# Output of a DFT surrogate for materials that may not exist (not first-principles results)

According to ML-r²SCAN, Nb3P6TeO24 (R3) has a me* of 5.6 m_e.

At the ML-r²SCAN level, a-In0.5Zn0.26Sn0.24O1.49 (remark: a learned potential made the glass) shows a total dielectric constant (electronic + ionic) of 15.5.

According to ML-RPBE, a Zr4AlCl3(10-10) slab (P6_3/mmc) has an Ead of N using RPBE of -1.72 eV.

At the ML-r²SCAN level, a TiCo2Si(1 0 0) slab (Fm-3m) shows a workfunction of 3.98 eV.

According to ML-r²SCAN, largely disordered Lu in contact with amorphous HfO2 (remark: a learned potential made the glass; this method failed a lab check) has an EWF of 3.39 eV.

According to an ML model of the study of a defect (r2SCAN, against HSE06's band edges), the point defect Li(i) in Al2BeSiN4 (Pc) (remark: further charges may be stable) has a defect formation energy for a midgap Fermi level, minimized over the allowed atomic chemical potentials of 1.50 eV.

According to ML-LDA, a RuMn5(1 0 0) slab (Cmmm) has a surface energy σ of 3.16 J/m^2.

According to ML-r²SCAN, Rb2Pb(OH)6 (R-3) has a formation enthalpy of -1.23 eV/atom.